amorphous Bi0.78Ba0.22O0.583N0.538 was studied in ML-r²SCAN+rVV10 (remark: a learned potential made the glass), where its formation energy per atom equals -0.93 eV/atom.
Within ML-DFT (r2SCAN), La4ZnGa5Ni (P3m1, No. 156) is found to have a bare plasma frequency ω_pl of 2.36 eV.